Neural-network predictions for known or invented materials (not simulated directly)

We ran ML-r2SCAN meta-GGA on crystalline RuAlC₂ on HfSiO₄, with 2 interfacial O atoms per nm² (remark: a learned potential made the glass; this method failed a lab check) and found that its effective work function is 4.16 eV.

When the interface of SrHf₀.₅Sn₀.₅O₃ with Sr₀.₅Pb₀.₅Sn₀.₅Ti₀.₅O₃, strained to K₀.₅Ag₀.₅NbO₃ (001) is calculated with an ML model of a dielectric-dependent hybrid+SOC (remark: this method failed a lab check), the barrier height for holes going from SrHf₀.₅Sn₀.₅O₃ to Sr₀.₅Pb₀.₅Sn₀.₅Ti₀.₅O₃ is -1.38 eV.

When the YbFeTeO₆(10-10) surface [P-31c, #163] is calculated with ML-r2SCAN+U, the surface energy per unit area is 1.25 J/m2.

When the CrFe₄Rh(100) surface [F-43m, #216] is calculated with ML-r2SCAN+rVV10, the surface energy per unit area is 2.69 J/m2.

When the (100) surface of CdBaSi2P4 [I-4] is calculated with ML-r2SCAN meta-GGA, the VBM depth below vacuum is 4.85 eV.

When Fe₅Pt₄Ge [Cccm, #66] is calculated with ML-r2SCAN meta-GGA, the bare plasma frequency ω_pl is 4.79 eV.

When amorphous Ca₆₉Zr₃₁ is calculated with ML-r2SCAN meta-GGA (remark: a learned potential made the glass; the modulus is about 15% above a fully relaxed glass's), the E is 22.0 GPa.

We ran ML-r2SCAN meta-GGA on the NiPt₄Al(110) surface [F-43m, #216] and found that its work function is 4.96 eV.

When a V₃Rh/ZnS(110) Schottky contact is calculated with ML-r2SCAN meta-GGA, the specific interface energy γ_i is 1.07 J/m2.

We ran ML-r2SCAN+U on CaMgSF₃ [P-3, #147] and found that its hole mass is 4.7 m₀.

When tetragonal AlGaAs₂(100) [zincblende (110)] with a cubic LaRh₂(100) overlayer is calculated with ML-r2SCAN+rVV10 (remark: this method failed a lab check), the work of separation is 2.27 J/m2.

When Sc₄Co₃Sn [R3m, #160] is calculated with ML-r2SCAN meta-GGA, the heat of formation is -0.31 eV/atom.

When a dilute Hf dopant in rhodium [Fm-3m, #225] is calculated with ML-r2SCAN meta-GGA, the E_sol relative to the pure solute element is -2.62 eV.

When ZnInAlTeSe₃ [P1, #1] is calculated with ML-r2SCAN+rVV10, the hole mass is 0.71 m₀.

When the Li₃GeC(111) surface [Pm-3m, #221] is calculated with ML-r2SCAN meta-GGA, the surface energy per unit area is 0.61 J/m2.

We ran ML-r2SCAN+U on ZrV₄Ir₃F₂₄ [Pnma, #62] and found that its G is 27.9 GPa.

When the Ba₂ZnBiSb(001) surface [P2₁/m, #11] (from the bulk band edges) is calculated with ML-HSE06 hybrid DFT, the VBM depth below vacuum is 2.49 eV.

We ran ML-r2SCAN meta-GGA on the Li₅DyGa₂Se₃S₄(001) surface [P2/m, #10] (remark: 4f levels left out) and found that its VBM depth below vacuum is 5.43 eV.

We ran ML-r2SCAN+rVV10 on Li₂PbI₄ [C2/m, #12] and found that its average electron effective mass is 0.48 m₀.

When a missing Se atom in Ge₂Bi₂Se₅ [P-3m1, #164] (growth conditions most conducive to defect formation) is calculated with ML-r2SCAN+rVV10 with HSE06 band edges (remark: further charges may be stable), the defect formation energy at mid-gap is 0.89 eV.

We ran ML-r2SCAN meta-GGA on the ScRuHg₂(213) surface [I4/mmm, #139] and found that its work function is 4.06 eV.

When Zn2Cu3F10 [P21/m] is calculated with ML-r2SCAN and HSE06, the electronic dielectric constant is 2.36.

When a Cl-on-O substitution in strontium orthosilicate [P2₁/c, #14] is calculated with ML-r2SCAN with HSE06 band edges (remark: further charges may be stable), the acceptor level (0/-1) above E_v is 5.26 eV.

When a ZrMo₂/β-Ga₂O₃(-201) Schottky contact is calculated with ML-r2SCAN with HSE06 band edges (remark: this method failed a lab check), the n-type barrier height is -0.09 eV.

When Zr₉Be₈PbAl₈Bi [P2/m, #10] is calculated with ML-r2SCAN meta-GGA, the heat of formation is -0.44 eV/atom.

When NiPtHfO₆ [P4₂nm, #102] (T = 300 K) is calculated with ML-r2SCAN+U, the lattice thermal conductivity κ_l in the absence of isotopic disorder is 6.6 W m⁻¹ K⁻¹.

When a Pd(110) contact to 1L-BiOBr is calculated with ML-r2SCAN+rVV10 with HSE06 band edges (remark: this method failed a lab check), the n-type barrier height is -0.22 eV.

We ran an ML model of a learned potential on amorphous 70.8SiO₂-24.2Y₂O₃-5TiO₂ (mol%) and found that its mass density is 3.47 g/cm^3.

We ran ML-HSE06 hybrid DFT on Ba₃SnS₄ [Cmcm, #63] and found that its electronic dielectric constant is 5.43.

When Ta₃Ni on HfO₂ is calculated with ML-r2SCAN meta-GGA (remark: a learned potential made the glass), the unrelaxed work of separation is 3.27 J/m2.

When Rb₇EuLa₆O₂(PO₄)₈ [P-1, #2] is calculated with ML-r2SCAN+U, the heat of formation is -3.06 eV/atom.

When the BaMn₆HC₂₂(101) surface [P-42m, #111] is calculated with ML-GGA-PBEsol, the work function is 4.10 eV.